Within ML-r2SCAN, amorphous Si89La11 oxynitride with 32% N (remark: a learned potential made the glass) is found to have a static dielectric constant of 7.49. Within ML-r2SCAN, amorphous Hf81Ta13La6 oxide (remark: a learned potential made the glass) is found to have a static dielectric constant of 19.7. a-ZrAlSiOxNy (Zr:Al:Si = 48:35:17, O:N = 51:49) was studied in ML-r2SCAN (remark: a learned potential made the glass), where its static dielectric constant equals 18.2. a-Sc₀.₆₃La₀.₂₆Si₀.₁₁O₁.₅₅₅ was studied in ML-r2SCAN (remark: a learned potential made the glass), where its static dielectric constant equals 19.9. amorphous In44Sn30Ga26 oxide was studied in ML-r2SCAN (remark: a learned potential made the glass), where its static dielectric constant equals 14.7. Within ML-r2SCAN, C₂₃Zr₇₇ metallic glass (ρ = 2.487 g/cm³) (remark: a learned potential made the glass) is found to have a static dielectric constant of 17.4. a-SiAlCaOxNy (Si:Al:Ca = 63:27:10, O:N = 83:17) was studied in ML-r2SCAN (remark: a learned potential made the glass), where its static dielectric constant equals 6.57. Within ML-r2SCAN, a-Ge₅₅S₁₆Te₂₉ (remark: a learned potential made the glass) is found to have a static dielectric constant of 27.1.